# Estimates from a network trained on simulations for known or invented materials (not first-principles results)

We ran ML-DFT (r2SCAN) on ThNb3Mo3Se6S2 (space group P1) (remark: without LO-TO splitting) and found that its highest phonon wavenumber at q = 0 (without LO–TO splitting) is 386 cm^-1.